About these data: all values are estimated by a machine-learned model of the named method and are neither calculated nor measured. Some random noise has been added.

For the neutral binding energy (referenced to the two isolated neutral defects, positive if pairing is favoured) for Ge (Fd-3m) with interstitial Ta sitting right next to Br substituting for Ge, the surrogate HSE06 value is about 2.2 eV.
Turning to the 1NN complex of Ge on the La sublattice with a single Y atom replacing La in hexagonal La2O3 (remark: all defects neutral), the surrogate HSE06 defect-defect binding energy amounts to 0.3 eV.
The table lists the surrogate HSE06 defect-defect binding energy for SiGe (F-43m) with the Ca_Si substitutional defect sitting right next to Pd occupying one Ge site (remark: all defects neutral) as 1.6 eV.
For the neutral-pair binding energy (positive when the pair is more stable than its separate neutral parts) of the nearest-neighbour configuration of the Mg_In substitutional defect and Cr occupying one In site in bixbyite In2O3, surrogate HSE06 yields 1.23 eV.
Using surrogate r2SCAN+rVV10, we find that the relaxed work of separation (cost per unit area of detaching the film, with the impurity on the more favourable face) for Zr-ended ZrB2(0001) (aluminium diboride structure) covered first with B at an areal density of 6.6 nm^-2 and then with Cu(111) (remark: this method has passed no lab check, and failed one on pairs that react) is 4.5 J/m².
Q: What is the surrogate HSE06 defect-pair binding energy for bulk hexagonal BN with Nb substituting for B sitting right next to substitutional Ta on the B site (remark: all defects neutral)? A: 1.8 eV.
